Cr2Fe5 (space group I4/mmm), (114) surface
functional: ML-r2SCAN
surface energy: 2.6 J/m2

ordered TbSe0.5S0.5 (01-12) (space group R3m)
functional: ML-r2SCAN
surface energy: 1.0 J/m2

CaCd3(CO3)4 (space group R32), (10-11) surface
functional: ML-r2SCAN
surface energy: 0.6 J/m2

Zr5N2 (021) (space group C2/m)
functional: ML-LDA
surface energy: 2.2 J/m2

ZrGe3Se2O6 (010) (space group Cmc2_1)
functional: ML-r2SCAN
surface energy: 0.3 J/m2

Ba2AuBi (110) (space group Cmcm)
functional: ML-r2SCAN+rVV10
surface energy: 0.6 J/m2

Ti2FeN (0001) (space group R-3m)
functional: ML-r2SCAN
surface energy: 2.3 J/m2

Li6TaVTe8 (space group P-4m2), (001) surface
functional: ML-r2SCAN
surface energy: 0.1 J/m2

Na4BiInO6 (space group C2), (110) surface
functional: ML-r2SCAN
surface energy: 0.9 J/m2

Ba6La2Ga11Ni2Te15 (112) (space group P4/nmm)
functional: ML-r2SCAN
surface energy: 0.4 J/m2

Y2CdRhO6 (11-3) (space group P2_1/c)
functional: ML-r2SCAN
surface energy: 1.3 J/m2

Fe7CoAu6 (10-10) (space group R-3)
functional: ML-r2SCAN
surface energy: 1.4 J/m2